| formula | space group | system | functional | remark | result |
|---|---|---|---|---|---|
| InGaAs (81.25% In)–In0.875Al0.125As0.75P0.25 heterointerface (substrate: InP(001)) | - | - | ML-HSE06 with spin–orbit coupling | this method failed a lab check | ΔEc (In0.875Al0.125As0.75P0.25 relative to In0.8125Ga0.1875As) 0.3 eV |
| (201)-oriented monoclinic La6IrPt3 surface | P21/c, monoclinic | - | ML-r2SCAN | - | γ_surf 0.8 J/m² |
| Ca4SiN4 | P21/c | Al on Si's site | ML-HSE06 | further charges may be stable | (0/-) level relative to the valence band maximum 0.6 eV |
| Zr-terminated orthorhombic perovskite-structured CaZrO3(010) covered by Ni(111) | - | - | ML-r2SCAN+rVV10 with HSE06 band edges | - | electron injection barrier 2.5 eV |
| amorphous Ge10Se74S7Te9 | - | - | ML-r2SCAN+rVV10 | a learned potential made the glass | Young modulus 13 GPa |
| ScRe2 contact to AlN(0001) | - | - | ML-r2SCAN with HSE06 band edges | this method failed a lab check | electron injection barrier 2.8 eV |
| monoclinic Mg8WO4(SO4)7 | Cm, monoclinic | - | ML-r2SCAN | - | mh* 14 mₑ |
| orthorhombic MgYAuSe2S | Cmcm, orthorhombic | - | ML-r2SCAN | - | electron effective mass 0.4 mₑ |
| rhombohedral GdIrO3 | R-3c, rhombohedral | - | ML-HSE06 | - | estimated Eg 2.7 eV |
| orthorhombic La3CuAs2Te2 | Fdd2, orthorhombic | - | ML-r2SCAN | - | r2SCAN electronic dielectric constant 12 |
| glassy 50ZrO2·31ZnO·19SnO2 | - | - | ML-r2SCAN+rVV10 | a learned potential made the glass | formation energy per atom (E_form) -2.8 eV atom⁻¹ |
| amorphous In69Co31 oxide | - | - | ML-r2SCAN+rVV10 | a learned potential made the glass | Young modulus 106 GPa |